Estimates, from a fitted model

Columns: ML-estimated temperature of fusion [K]; ML-estimated Debye temperature θ_D [K]; ML-estimated incompressibility [GPa]; ML-estimated hardness [gigapascals]; ML-estimated shear modulus [GPa]
N₄H₁₀ | 277, 364, 11.6, 1.0, 7.5
selenium disulfide | 401, 164, 10.8, 0.57, 7.3
CaAl | 1167, 373, 40.4, 2.1, 24.2
CuBiP₂O₆ | 1058, 322, 53, 5.1, 29.0
TiSn | 1579, 321, 101, 4.8, 52
Zr₃Bi₂ | 1844, 203, 94, 3.6, 41.3
TiGe₃ | 1213, 421, 113, 4.5, 76
Ag8CeO6 | 1176, 196, 89, 2.0, 19.4
Fe5Rh3 | 1710, 360, 176, 2.9, 65
LaCr₃Cl₁₂ | 759, 226, 22.3, 1.9, 12.5
Ni₅In₂ | 1294, 301, 151, 4.5, 52
TiSn₂ | 1323, 309, 92, 3.2, 55
CoGe2 | 1150, 397, 143, 6.7, 68
C3Se21Br7 | 433, 137, 14.0, 0.8, 6.8
Cs3CeBr6 | 984, 118, 13.3, 0.64, 6.2
EuAu₂ | 1419, 156, 68, 1.8, 23.4
Ni3Ba2S2 | 1403, 253, 57, 2.9, 27.0
CsTlF4 | 850, 169, 31.4, 1.0, 11.8
RbC₂P₃O₁₂ | 837, 377, 29.5, 3.4, 20.7
PdCl4 | 386, 166, 15.7, 1.2, 7.8
Rb2SnGe0.75As1.25S6 | 826, 191, 18.2, 0.9, 10.4
Hg₂Au | 564, 117, 63, 0.9, 14.4
Tm₂₆Cd₉Ru₈ | 1331, 214, 75, 2.9, 35.9
ErNb₂Al₄ | 1862, 443, 118, 5.9, 80